Q: What does ML-r2SCAN+rVV10 give for In2RhCs (R-3m)?
A: The E_f is -0.24 eV/atom.

Task: estimate the ML-vdW-DF-cx result for Sn4LiSe8 (R3m).
Answer: predicted bandgap 0.00 eV

Task: estimate the ML-r²SCAN result for the (0001) surface of Ba2Ag4O3 (R-3m).
Answer: surface formation energy 0.64 J/m2

Q: What does ML-PBEsol give for dibarium titanate (I4/mmm)?
A: The predicted bandgap is 1.88 eV.

Q: What does ML-r²SCAN give for the (20-1) surface of Ca3Ni3Sn3Sb12Pd2 (C2/m)?
A: The work function Φ is 4.27 eV.

Task: estimate the ML-r2SCAN+D4 result for a (0001)-oriented tellurium disulfide surface (R-3m).
Answer: ionisation energy 6.21 eV

Task: estimate the ML-r²SCAN result for InScNa2S4 (P2/m).
Answer: electron effective mass m* 0.62 m₀

Task: estimate the ML-r²SCAN result for W and Mn on each other's sites in Mn2WO5 (Cc) (charge: 0).
Answer: swap energy ΔE_swap for two nearby atoms 2.10 eV